Learned estimates of DFT results for materials that may not exist (not simulated directly):

At the ML-r2SCAN+rVV10 level, amorphous Cr94Zr6 oxynitride with 73% N (remark: a learned potential made the glass) shows a formation energy E_f of -0.94 eV atom⁻¹.
At the ML-r2SCAN+rVV10 level, amorphous Hf78Al12Ti10 oxide (remark: a learned potential made the glass) shows a formation energy E_f of -3.64 eV atom⁻¹.
At the ML-r²SCAN level, a-Co47Si13W40 (remark: a learned potential made the glass) shows a formation energy E_f of 0.15 eV atom⁻¹.
According to ML-r2SCAN+rVV10, non-crystalline In0.69Sn0.2Ga0.11O1.6 (remark: a learned potential made the glass) has a formation energy E_f of -1.80 eV atom⁻¹.
According to ML-r2SCAN+rVV10, amorphous Ga60Si33Hf7 oxide (remark: a learned potential made the glass) has a formation energy E_f of -2.45 eV atom⁻¹.
At the ML-r2SCAN+rVV10 level, non-crystalline Si0.52Al0.43Sr0.05O1.735 (remark: a learned potential made the glass) shows a formation energy E_f of -3.07 eV atom⁻¹.
According to ML-r²SCAN, a-Fe86Ta8W6 (remark: a learned potential made the glass) has a formation energy E_f of 0.18 eV atom⁻¹.
At the ML-r2SCAN+rVV10 level, non-crystalline Hf0.65Ti0.23Mg0.12O1.88 (remark: a learned potential made the glass) shows a formation energy E_f of -3.57 eV atom⁻¹.
At the ML-r2SCAN+rVV10 level, non-crystalline Si0.54Mg0.23Ti0.16B0.07O1.735 (remark: a learned potential made the glass) shows a formation energy E_f of -2.98 eV atom⁻¹.
At the ML-r²SCAN level, amorphous Co50Fe35B15 (remark: a learned potential made the glass) shows a formation energy E_f of 0.03 eV atom⁻¹.
According to ML-r2SCAN+rVV10, non-crystalline Al0.74Si0.17Y0.09O1.585 (remark: a learned potential made the glass) has a formation energy E_f of -3.23 eV atom⁻¹.
At the ML-r²SCAN level, a-B11Hf21Mo68 (remark: a learned potential made the glass) shows a formation energy E_f of 0.11 eV atom⁻¹.